orthorhombic TlO(OH) [No. 36], (0 6 1) surface / ML-r2SCAN+rVV10 / surface formation energy 0.74 J m-2
tetragonal Zr2RhB2(2 1 1) [No. 127] / ML-DFT-PBEsol / surface formation energy 2.52 J m-2
rhombohedral Ca5Tb2Co(01-18) [No. 166] / ML-DFT-PBEsol / surface formation energy 0.55 J m-2
orthorhombic GdZrO4(0 4 1) [No. 55] / ML-DFT-r2SCAN / surface formation energy 1.05 J m-2
triclinic CaC2O4(1 -1 0) [No. 1] / ML-DFT-r2SCAN / surface formation energy 0.38 J m-2
monoclinic SrRhPdBi2(1 0 0) [No. 11] / ML-r2SCAN+rVV10 / surface formation energy 0.85 J m-2
hexagonal V3MoN4(10-18) [No. 194] / ML-DFT-r2SCAN / surface formation energy 2.72 J m-2
orthorhombic NaZn2In4(1 1 0) [No. 65] / ML-DFT-r2SCAN / surface formation energy 0.45 J m-2
monoclinic K2TmPSeS3(1 0 2) [No. 4] / ML-r2SCAN+rVV10 / surface formation energy 0.42 J m-2
monoclinic Ag24VSb7S32(1 1 0) [No. 8] / ML-DFT-r2SCAN / surface formation energy 0.21 J m-2
YSc2Pd4Al [R-3m], (10-17) surface / ML-DFT-r2SCAN / surface formation energy 1.32 J m-2
trigonal Ra2As(01-12) [No. 164] / ML-r2SCAN+D4 / surface formation energy 0.31 J m-2
tetragonal La5Sn3(0 0 1) [No. 130] / ML-DFT-r2SCAN / surface formation energy 0.82 J m-2
cubic SnBi(1 1 0) [No. 225] / ML-r2SCAN+rVV10 / surface formation energy 0.52 J m-2
hexagonal TmCrGe(0001) [No. 189] / ML-DFT-r2SCAN / surface formation energy 1.71 J m-2
monoclinic GaCu3S2O(0 0 1) [No. 4] / ML-r2SCAN+rVV10 / surface formation energy 0.49 J m-2